# Learned estimates of DFT results for possibly hypothetical materials (not calculations)

We ran ML-r2SCAN+rVV10 on PtAlCeSe4 (space group P3m1) and found that its energetic preference for ferromagnetism over the lowest-lying alternative ordering is 0 meV per magnetic atom.

When MgGaInTe2Se2 (space group P1) is calculated with ML-r2SCAN+rVV10 and r2SCAN, the max. piezo charge constant d (shear mode) is 9 pC/N.

We ran ML-r2SCAN+rVV10 shifted to the HSE06 gap on MgGaAlTe2S2 (space group C2) and found that its E_onset (direct absorption, α = 10/μm) is 3.5 eV.

When ScInAu2Se6 (space group C2) is calculated with ML-r2SCAN meta-GGA, the phonon band center is 136 1/cm.

We ran ML-r2SCAN+rVV10 on Sr2AuCdSnBi (space group P3m1) and found that its elastic stiffness C13 is 22 GPa.

We ran ML-r2SCAN meta-GGA on MnFeRhIn (space group F-43m) and found that its charge-current spin polarization Pj is 36 %.

We ran ML-r2SCAN meta-GGA on BaK2SnS4 (space group I222) and found that its cohesive energy per atom is 3.8 eV atom⁻¹.

When C14H10FNO2 (space group P21) is calculated with ML-r2SCAN+rVV10 shifted to the HSE06 gap, the n(0) is 1.8.